Surrogate-model predictions

ML-predicted r²SCAN+rVV10 gives P63/mmc AuSn(0001) on I4/mmm TiGa3(001) a work of separation of 2.6 J/m².
ML-predicted r²SCAN+rVV10 predicts that fcc Co(111) on a C15 LuIr2(111) substrate has a work of separation of 3.8 J/m².
ML-predicted r²SCAN+rVV10 gives Fm-3m Al(100) on Pnnm CaCl2(100) (remark: this method failed a lab check: work of separation) a work of separation of 0.2 J/m².
ML-predicted r²SCAN+rVV10 gives trigonal Si3N4(10-10) on a rhombohedral ZnSnF6(01-12) substrate a work of separation of 1.3 J/m².
ML-predicted r²SCAN+rVV10 gives orthorhombic Cu2SnTe3(010) on an AlB2-type YSi2(10-10) substrate a work of separation of 0.8 J/m².
ML-predicted r²SCAN+rVV10 gives rhombohedral BiFeO3(11-20) on a cubic CsCl(110) substrate a work of separation of 0.6 J/m².
ML-predicted r²SCAN+rVV10 predicts that cubic CoSi(111) on an orthorhombic InS(101) substrate (remark: this method failed a lab check: work of separation) has a work of separation of 2.1 J/m².
ML-predicted r²SCAN+rVV10 gives Ir(111) on Ca-ended CaSnO3(010) (orthorhombic perovskite structure) (remark: this method failed a lab check: a work of adhesion's change between two substrates) a work of separation of 1.2 J/m².
ML-predicted r²SCAN+rVV10 predicts that CsCl-type TlCl(100) on a tetragonal Ba2ZrO4(001) substrate has a work of separation of 0.4 J/m².
ML-predicted r²SCAN+rVV10 gives cubic PtSn2(110) on a rhombohedral BiFeO3(11-20) substrate (remark: this method failed a lab check: work of separation) a work of separation of 1 J/m².
ML-predicted r²SCAN+rVV10 gives cubic VN(100) on an orthorhombic Ni3B(010) substrate a work of separation of 3.1 J/m².
ML-predicted r²SCAN+rVV10 predicts that orthorhombic SrNbO3(010) on a cubic LaRu2(100) substrate has a work of separation of 3.2 J/m².
ML-predicted r²SCAN+rVV10 predicts that Fd-3m Bi2Ir2O7(110) on P-3m1 MgI2(0001) (remark: this method failed a lab check: work of separation) has a work of separation of 0.4 J/m².
ML-predicted r²SCAN+rVV10 gives tetragonal PdHg(111) on a monoclinic XeF3(11-1) substrate (remark: this method failed a lab check: work of separation) a work of separation of 2.1 J/m².
ML-predicted r²SCAN+rVV10 gives tetragonal Y2BiO2(101) on a hexagonal Al5C3N(0001) substrate (remark: this method failed a lab check: work of separation) a work of separation of 1 J/m².
ML-predicted r²SCAN+rVV10 predicts that rhombohedral RbHoS2(0001) on a tetragonal La2O2Te(101) substrate has a work of separation of 0.8 J/m².